Output of a DFT surrogate for possibly hypothetical materials (not simulated directly):

When Mg2Ru2Al3 (space group C2/m) is calculated with ML-r2SCAN meta-GGA, the lowest bulk plasmon energy is 17 eV. When AgGa$_2$Ge (space group P4/mmm, No. 123) is calculated with ML-r2SCAN meta-GGA, the lowest bulk plasmon energy is 14 eV. We ran ML-r2SCAN meta-GGA on Hf$_3$Pt$_4$Si$_4$ (space group Immm, No. 71) and found that its lowest bulk plasmon energy is 20 eV. We ran ML-r2SCAN meta-GGA on Ti2Rh6Ag (space group P-6m2) and found that its lowest bulk plasmon energy is 9 eV. When Ag$_3$Au$_5$ (space group Pmm2, No. 25) is calculated with ML-r2SCAN meta-GGA, the lowest bulk plasmon energy is 17 eV. We ran ML-r2SCAN meta-GGA on HfPZr$_2$ (space group Cmcm, No. 63) and found that its lowest bulk plasmon energy is 18 eV. We ran ML-r2SCAN meta-GGA on Na$_2$O$_{10}$P$_2$Ta$_3$ (space group I4/mmm, No. 139) and found that its lowest bulk plasmon energy is 1 eV. When In$_6$Sr$_2$Zn$_3$ (space group P3m1, No. 156) is calculated with ML-r2SCAN meta-GGA, the lowest bulk plasmon energy is 11 eV. We ran ML-r2SCAN meta-GGA on Al$_4$CoTi$_4$ (space group I4/mmm, No. 139) and found that its lowest bulk plasmon energy is 17 eV. When Al$_2$Ga$_3$Mg (space group Cmmm, No. 65) is calculated with ML-r2SCAN meta-GGA, the lowest bulk plasmon energy is 14 eV. We ran ML-r2SCAN meta-GGA on NbW2Cr (space group F-43m) and found that its lowest bulk plasmon energy is 13 eV. When Hf3CoGa3 (space group C2/m) is calculated with ML-r2SCAN meta-GGA, the lowest bulk plasmon energy is 17 eV. When BaFeMnSi$_2$Sr (space group P$\bar{3}$m1, No. 164) is calculated with ML-r2SCAN meta-GGA, the lowest bulk plasmon energy is 12 eV. When SbSnY$_3$ (space group Cmmm, No. 65) is calculated with ML-r²SCAN+rVV10, the lowest bulk plasmon energy is 14 eV. We ran ML-r2SCAN meta-GGA on Ba$_{10}$In$_3$N$_3$ (space group Cmcm, No. 63) and found that its lowest bulk plasmon energy is 8 eV. We ran ML-r2SCAN meta-GGA on AlGeIrSr (space group F$\bar{4}$3m, No. 216) and found that its lowest bulk plasmon energy is 14 eV. When Cr$_6$Ge$_2$HfPt$_{26}$V$_3$ (space group Cmmm, No. 65) is calculated with ML-r2SCAN meta-GGA, the lowest bulk plasmon energy is 20 eV. We ran ML-r2SCAN meta-GGA on AuCoSn$_4$ (space group R3, No. 146) and found that its lowest bulk plasmon energy is 14 eV. We ran ML-r2SCAN meta-GGA on RhTaTi (space group Fmmm, No. 69) and found that its lowest bulk plasmon energy is 14 eV. We ran ML-r2SCAN meta-GGA on Sc6SiP2Se3 (space group C2/m) and found that its lowest bulk plasmon energy is 18 eV. We ran ML-r2SCAN meta-GGA on AlCo$_4$Sn$_3$Y$_2$ (space group P$\bar{6}$m2, No. 187) and found that its lowest bulk plasmon energy is 15 eV. When MgZrRh2 (space group Fm-3m) is calculated with ML-r2SCAN meta-GGA, the lowest bulk plasmon energy is 13 eV. We ran ML-r2SCAN meta-GGA on Co$_3$LaV$_2$ (space group P4/mmm, No. 123) and found that its lowest bulk plasmon energy is 13 eV. We ran ML-r2SCAN meta-GGA on Ta2V3Mn (space group R-3m) and found that its lowest bulk plasmon energy is 16 eV. When YPt9Ge2 (space group I41/amd) is calculated with ML-r2SCAN meta-GGA, the lowest bulk plasmon energy is 17 eV. When Al$_5$Cu$_3$Ga$_{10}$Hf$_3$ (space group Pmmn, No. 59) is calculated with ML-r2SCAN meta-GGA, the lowest bulk plasmon energy is 16 eV. When SrLaAl2P2 (space group P-6m2) is calculated with ML-r2SCAN meta-GGA, the lowest bulk plasmon energy is 14 eV. We ran ML-r2SCAN meta-GGA on Bi$_6$PdRh (space group Pmmn, No. 59) and found that its lowest bulk plasmon energy is 14 eV. We ran ML-r2SCAN meta-GGA on Ce2Al2VCu7 (space group P-3) and found that its lowest bulk plasmon energy is 14 eV. When Ag$_3$AuMg$_8$Pd$_3$SeSr$_4$ (space group P1, No. 1) is calculated with ML-r2SCAN meta-GGA, the lowest bulk plasmon energy is 9 eV. When BaIn$_2$MgPt (space group P4/mmm, No. 123) is calculated with ML-r2SCAN meta-GGA, the lowest bulk plasmon energy is 11 eV. When YRe3B11W3 (space group P42/mcm) is calculated with ML-r2SCAN meta-GGA, the lowest bulk plasmon energy is 23 eV.